Output of a DFT surrogate for materials that may not exist

Calculations on the LaNi₃–zinc sulfide (110) interface with ML-r2SCAN meta-GGA yield an interface energy of -1.38 J m-2.
With ML-r2SCAN meta-GGA, we obtain for the Nb₃Au₂–Ga₂AsSb(001) interface an interface energy of 0.49 J m-2.
Calculations on CaAg on Si(001) with ML-r2SCAN meta-GGA yield an interface energy of -0.01 J m-2.
With ML-r2SCAN meta-GGA, we obtain for HfSn on Ge(111) an interface energy of 0.23 J m-2.
With ML-r2SCAN meta-GGA, we obtain for Nb3Os on SiGe(001) an interface energy of 0.54 J m-2.
Calculations on the Y₂Au–silicon(001) interface, with Zn segregated at the interface with ML-r2SCAN meta-GGA yield an interface energy of -0.35 J m-2.
Calculations on the Yb₃Ge₅–3C-SiC(001) interface with ML-r2SCAN meta-GGA yield an interface energy of 1.95 J m-2.
Calculations on the samarium–SiGe(110) interface with ML-r2SCAN meta-GGA yield an interface energy of -2.27 J m-2.